FeCr2O4 (iron(II) chromite) (Ima2) by ML-r2SCAN+U shifted to the HSE06 gap → refractive index at 589 nm (along c) 2.30
Dy5Zr6BTe2S5 (C2/m) by ML-DFT-r2SCAN → interband ε2 (0.75 eV) 30.6
ZrTi6Re2B10C (Pm) by ML-DFT-r2SCAN → cohesive energy 6.89 eV/atom
NaBiSe2 (R-3m) by ML-r2SCAN shifted to the HSE06 gap → efficiency of an ideal solar cell 0.5 μm thick by direct absorption 17.0 %
ScHfP2 (P4/nmm) by ML-DFT-r2SCAN → reflectance (550 nm) 37.0 %
RhNi4Cu (Cmmm) by ML-DFT-r2SCAN → density 9.8 g/cm³
Na2FeRh3O7 (P63/mmc) by ML-r2SCAN+U → predicted gap slope with log volume -0.09 eV
In2Cu4Sn (Cmmm) by ML-DFT-r2SCAN → states at Fermi level 0.301 per eV per atom
Mn3CrP6Te2O24 (P1) by ML-DFT-HSE06 → refractive index 1.76
Y2GeSe (R-3m) by ML-DFT-r2SCAN → Poisson ratio 0.226
K4Co7(VO4)6 (Cm) by ML-r2SCAN+U shifted to the HSE06 gap → efficiency of an ideal solar cell 0.5 μm thick by direct absorption 1.1 %
TiNb5Zn2 (I4/mmm) by ML-DFT-r2SCAN → universal anisotropy index 0.60
Zr3Mg4Si4 (Imma) by ML-DFT-r2SCAN → reflectance (450 nm) 48.7 %
Zr4Ta2TiNb (Imm2) by ML-DFT-r2SCAN → elastic constant (C33) 168 GPa
AuZn(100) [Pm-3m] deposited on Ba3SnO(100) [Pm-3m], coincidence cell 2 by ML-r2SCAN+rVV10 → contact potential 1.99 eV
Ce6P5 (C2/m) by ML-DFT-r2SCAN → resistivity times mean free path 44.7 ×10⁻¹⁶ Ω m²
AuAl2 (purple gold) (I4/mmm) by ML-DFT-r2SCAN → vibrational free energy (600 K) -135 meV/atom
SiC(11−20) (4H structure)/Rh(111) interface by ML-r2SCAN+rVV10 (remark: this method failed a lab check) → work of adhesion (at most twice the metal's surface energy) 3.57 J/m²
PtNF (P21/c) by ML-DFT-HSE06 → predicted least direct gap with spin-orbit coupling 1.92 eV
Sr2Co(SiO3)2Cl2 (P21/c) by ML-DFT-HSE06 → reflectance below the gap 0.0676
Ti9Ag3Sb4Ru8 (C2/m) by ML-DFT-r2SCAN → reflectance (450 nm) 55.8 %
BaAu (Pnma) by ML-DFT-r2SCAN → vibrational free energy (298 K) -96 meV/atom
Mg2AsN3 (Cmc21) by ML-DFT-r2SCAN → strongest infrared line's intensity 996 km/mol
Ir3SbSi2 (P6/mmm) by ML-DFT-r2SCAN → unscreened plasma energy of free electrons 6.37 eV